# room-temperature ML-estimated highest zone-center phonon frequency for Sr3P1.92As0.08O8
value = '1100 cm-1'

The ML-estimated highest phonon frequency of ZnC12I1.98Cl0.02N4 at room temperature is 2300 cm⁻¹.

MgF2O6 / ML-estimated highest zone-centre phonon frequency / 1256 cm⁻¹

Specification: ML-estimated highest phonon frequency of Cs1 Ga1 O2, 737 cm⁻¹